Estimated by a model fitted to DFT

Task: estimate the ML-predicted r2SCAN+rVV10 result for a film of cubic RbCaF3(100) on orthorhombic PtO2(110).
Answer: interface separation energy 1.47 J m⁻²